formula	method	Schottky barrier Φ_n [eV]
Pb(001) on Sr-ended SrHfO3(101) (orthorhombic perovskite structure)	ML-r²SCAN+rVV10 with HSE06 band edges	2.81
K-terminated KMgF3(001)–Pt3Sn(111) interface	ML-r²SCAN+rVV10 with HSE06 band edges	5.56
BaO-terminated BaSnO3(001)–CoAl(110) interface	ML-r²SCAN+rVV10 with HSE06 band edges	-0.40
Ca-terminated CaZrO3(010)–CuPd(110) interface	ML-r²SCAN+rVV10 with HSE06 band edges	2.54
YF3(111)–Li(110) interface	ML-r²SCAN+rVV10 with HSE06 band edges	2.31
BaSO4(001)–Ta(110) interface	ML-r²SCAN+rVV10 with HSE06 band edges	3.02
SrF2(111)–Os(0001) interface	ML-r²SCAN+rVV10 with HSE06 band edges	3.80
α-cristobalite-structured SiO2(001)–Ru(0001) interface	ML-r²SCAN+rVV10 with HSE06 band edges	3.56